Estimated by a model fitted to DFT

## Na2O(110) [Fm-3m]/SiO2(100) [P4_12_12] junction
ML-predicted r²SCAN+rVV10 results
work of separation: 3.26 J/m²

## CaTiO3(001) [Pnma]/Bi4Ge3O12(110) [I-43d] junction
ML-predicted r²SCAN+rVV10 results
work of separation: 1.25 J/m²

## TiTc(100) [Pm-3m]/KCl(110) [Fm-3m] junction
ML-predicted r²SCAN+rVV10 results
remark: this method failed a lab check: work of separation
work of separation: 0.54 J/m²

## Ta6S(10-1) [C2/c]/CuI(110) [F-43m] junction
ML-predicted r²SCAN+rVV10 results
remark: this method failed a lab check: work of separation
work of separation: 1.59 J/m²

## I4/mmm Pt2Si(112) on P63/mmc LaSeF(10-12)
ML-predicted r²SCAN+rVV10 results
remark: this method failed a lab check: work of separation
work of separation: 1.24 J/m²

## HfH2(112) [I4/mmm]/BaBr2(001) [Pnma] junction
ML-predicted r²SCAN+rVV10 results
remark: this method failed a lab check: work of separation
work of separation: 0.65 J/m²

## ZrMo2(110) [Fd-3m]/Ti3AlC2(0001) [P6_3/mmc] junction
ML-predicted r²SCAN+rVV10 results
work of separation: 4.02 J/m²

## Zr3AlN(001) [Cmcm]/Pd3P2S8(0001) [P-3m1] junction
ML-predicted r²SCAN+rVV10 results
remark: this method failed a lab check: work of separation
work of separation: 2.57 J/m²

## Ti(10-10) [P6_3/mmc]/Ge(110) [Fd-3m] junction
ML-predicted r²SCAN+rVV10 results
remark: this method failed a lab check: work of separation
work of separation: 3.54 J/m²

## YGe3(010) [Cmcm]/SnF3(100) [Fm-3m] junction
ML-predicted r²SCAN+rVV10 results
remark: this method failed a lab check: work of separation
work of separation: 3.23 J/m²

## HfO2(001) [P4_2/nmc]/CaWO4(001) [I4_1/a] junction
ML-predicted r²SCAN+rVV10 results
work of separation: 2.35 J/m²

## P63/mmc Hf(0001) on Fddd TiSi2(010)
ML-predicted r²SCAN+rVV10 results
work of separation: 3.74 J/m²

## BaS(100) [Fm-3m]/Sr3SiO(010) [Pnma] junction
ML-predicted r²SCAN+rVV10 results
work of separation: 0.61 J/m²

## K(110) bonded to NbN(001)
ML-predicted r²SCAN+rVV10 results
remark: this method has passed no lab check, and failed one on pairs that react
work of separation: 0.65 J/m²

## RuAl(100) [Pm-3m]/MgB4(101) [Pnma] junction
ML-predicted r²SCAN+rVV10 results
remark: this method failed a lab check: work of separation
work of separation: 4.04 J/m²

## Fe4N(100) [Pm-3m]/MgSe(100) [Fm-3m] junction
ML-predicted r²SCAN+rVV10 results
remark: this method failed a lab check: work of separation
work of separation: 1.74 J/m²

## P63/mmc Tl(10-10) on R32 Ni3S2(10-11)
ML-predicted r²SCAN+rVV10 results
work of separation: 1.04 J/m²

## LaCd(110) [Pm-3m]/MgPd(110) [Pm-3m] junction
ML-predicted r²SCAN+rVV10 results
work of separation: 2.04 J/m²

## Nb2Se(001) [C2/m]/InGaO3(10-12) [P6_3/mmc] junction
ML-predicted r²SCAN+rVV10 results
remark: this method failed a lab check: work of separation
work of separation: 1.59 J/m²

## TiSe(10-10) [P6_3/mmc]/RuO2(100) [P4_2/mnm] junction
ML-predicted r²SCAN+rVV10 results
work of separation: 3 J/m²

## Ta5B6(111) [Cmmm]/Rh(110) [Fm-3m] junction
ML-predicted r²SCAN+rVV10 results
work of separation: 5.09 J/m²

## CoSi2(110) [Fm-3m]/CaTiO3(001) [Pnma] junction
ML-predicted r²SCAN+rVV10 results
remark: this method failed a lab check: work of separation
work of separation: 1.82 J/m²

## Ca3PN(100) [Pm-3m]/BiOI(001) [P4/nmm] junction
ML-predicted r²SCAN+rVV10 results
work of separation: 0.45 J/m²

## IrGe(001) [Pnma]/AgAlTe2(110) [I-42d] junction
ML-predicted r²SCAN+rVV10 results
remark: this method failed a lab check: work of separation
work of separation: 1.08 J/m²